Predictions of a model fitted to DFT for real and hypothetical materials:

chalcopyrite AgGaTe₂(101) on top of tetragonal K₂HgO₂(001)
functional: ML-r2SCAN+rVV10 with HSE06 band edges
conduction band offset ΔE_c (positive if lower in K₂HgO₂): -2.26 eV

Fm-3m CaO(100) on Pna21 ZnSiN2(100)
functional: ML-r2SCAN+rVV10 with HSE06 band edges
conduction band offset ΔE_c (positive if lower in ZnSiN₂): -0.53 eV

tetragonal TeO₂(101) on top of monoclinic HfSe₃(001)
functional: ML-r2SCAN+rVV10 with HSE06 band edges
conduction band offset ΔE_c (positive if lower in HfSe₃): 2.20 eV

C2/m Gd3BiO3(100) on Fd-3m Si(110)
functional: ML-r2SCAN+rVV10 with HSE06 band edges
remark: 4f levels left out
conduction band offset ΔE_c (positive if lower in Si): 0.47 eV

orthorhombic BeSiN₂(010) on top of cubic AlAs(100), fit 2
functional: ML-r2SCAN+rVV10 with HSE06 band edges
conduction band offset ΔE_c (positive if lower in AlAs): 2.48 eV

rhombohedral KHoS₂(0001) on top of rhombohedral MgB₉N(0001)
functional: ML-r2SCAN+rVV10 with HSE06 band edges
remark: 4f levels left out
conduction band offset ΔE_c (positive if lower in MgB₉N): 2.05 eV

hexagonal MoSe₂(0001) on top of orthorhombic CsPbBr₃(010)
functional: ML-r2SCAN+rVV10 with HSE06 band edges
conduction band offset ΔE_c (positive if lower in CsPbBr₃): -0.09 eV

cubic CeO₂(111) on top of cubic ThS₂(111), fit 2
functional: ML-r2SCAN+rVV10 with HSE06 band edges
conduction band offset ΔE_c (positive if lower in ThS₂): -0.81 eV

R-3c NdAlO3(01-12) on F-43m SiC(110)
functional: ML-r2SCAN+rVV10 with HSE06 band edges
remark: 4f levels left out
conduction band offset ΔE_c (positive if lower in SiC): 1.54 eV

tetragonal Ca₄As₂O(001) on top of orthorhombic BaCO₃(101)
functional: ML-r2SCAN+rVV10 with HSE06 band edges
conduction band offset ΔE_c (positive if lower in BaCO₃): -0.29 eV

InSe(0001) (P6₃/mmc) on top of orthorhombic Bi₂S₃(100)
functional: ML-r2SCAN+rVV10 with HSE06 band edges
conduction band offset ΔE_c (positive if lower in Bi₂S₃): -0.13 eV

F-43m ZnS(110) on Fd-3m Si(111)
functional: ML-r2SCAN+rVV10 with HSE06 band edges
conduction band offset ΔE_c (positive if lower in Si): 0.54 eV

cubic PtP₂(100) on top of trigonal Hf₂N₂S(0001), fit 2
functional: ML-r2SCAN+rVV10 with HSE06 band edges
conduction band offset ΔE_c (positive if lower in Hf₂N₂S): 0.69 eV

monoclinic LuNbO₄(010) on top of cubic Si(111)
functional: ML-r2SCAN+rVV10 with HSE06 band edges
conduction band offset ΔE_c (positive if lower in Si): 0.04 eV

rhombohedral MgCN₂(112̄0) on top of cubic PbS(111)
functional: ML-r2SCAN+rVV10 with HSE06 band edges
conduction band offset ΔE_c (positive if lower in PbS): 2.72 eV

P4/nmm Ba2OTe(001) on Ia-3 Y2O3(110)
functional: ML-r2SCAN+rVV10 with HSE06 band edges
conduction band offset ΔE_c (positive if lower in Y₂O₃): -1.25 eV

cubic perovskite KMgH₃(100) on top of rhombohedral Ba₃Nb₂O₈(011̄2)
functional: ML-r2SCAN+rVV10 with HSE06 band edges
conduction band offset ΔE_c (positive if lower in Ba₃Nb₂O₈): -0.06 eV

monoclinic TiS₃(001) on top of hexagonal WSe₂(0001)
functional: ML-r2SCAN+rVV10 with HSE06 band edges
conduction band offset ΔE_c (positive if lower in WSe₂): -0.98 eV

tetragonal PrOI(001) on top of cubic pyrochlore Ca₂Ta₂O₇(100)
functional: ML-r2SCAN+rVV10 with HSE06 band edges
remark: 4f levels left out
conduction band offset ΔE_c (positive if lower in Ca₂Ta₂O₇): 0.01 eV

Pnma Ca3AsN(100) on P63mc AlN(10-10)
functional: ML-r2SCAN+rVV10 with HSE06 band edges
conduction band offset ΔE_c (positive if lower in AlN): -1.35 eV

orthorhombic PdSe₂(001) on top of cubic K₂Se(110)
functional: ML-r2SCAN+rVV10 with HSE06 band edges
conduction band offset ΔE_c (positive if lower in K₂Se): -1.70 eV

cubic CaS(100) on top of cubic SrTe(100)
functional: ML-r2SCAN+rVV10 with HSE06 band edges
conduction band offset ΔE_c (positive if lower in SrTe): 0.21 eV

orthorhombic GeSe(100) on top of wurtzite-derived Zn₂PN₃(100)
functional: ML-r2SCAN+rVV10 with HSE06 band edges
conduction band offset ΔE_c (positive if lower in Zn₂PN₃): -1.74 eV

cubic TiCoSb(110) on top of cubic Si(110), fit 2
functional: ML-r2SCAN+rVV10 with HSE06 band edges
conduction band offset ΔE_c (positive if lower in Si): 0.06 eV

cubic Li₂Se(110) on top of t-ZrO₂(100)
functional: ML-r2SCAN+rVV10 with HSE06 band edges
conduction band offset ΔE_c (positive if lower in ZrO₂): 0.27 eV

cubic AlAs(100) on top of tetragonal Cu₂ZnSnSe₄(001), fit 2
functional: ML-r2SCAN+rVV10 with HSE06 band edges
conduction band offset ΔE_c (positive if lower in Cu₂ZnSnSe₄): 1.17 eV

cubic KZnF₃(110) on top of monoclinic SrNb₂O₆(010)
functional: ML-r2SCAN+rVV10 with HSE06 band edges
conduction band offset ΔE_c (positive if lower in SrNb₂O₆): 0.80 eV

cubic BaS(100) on top of monoclinic HfZrO₄(001) [ferroelectric hafnia (100)]
functional: ML-r2SCAN+rVV10 with HSE06 band edges
conduction band offset ΔE_c (positive if lower in HfZrO₄): -0.73 eV

hexagonal NaO(101̄0) on top of tetragonal AgGaS₂(101)
functional: ML-r2SCAN+rVV10 with HSE06 band edges
conduction band offset ΔE_c (positive if lower in AgGaS₂): 1.20 eV

trigonal SrMg₂N₂(0001) on top of rhombohedral BaSiF₆(112̄0)
functional: ML-r2SCAN+rVV10 with HSE06 band edges
conduction band offset ΔE_c (positive if lower in BaSiF₆): -0.98 eV

rhombohedral Ba₃As₂O₈(0001) on top of tetragonal SnO₂(110), fit 2
functional: ML-r2SCAN+rVV10 with HSE06 band edges
conduction band offset ΔE_c (positive if lower in SnO₂): 5.36 eV

tetragonal Pb₂ZrTiO₆(100) [perovskite (110)] on top of tetragonal MgF₂(100)
functional: ML-r2SCAN+rVV10 with HSE06 band edges
conduction band offset ΔE_c (positive if lower in MgF₂): -2.38 eV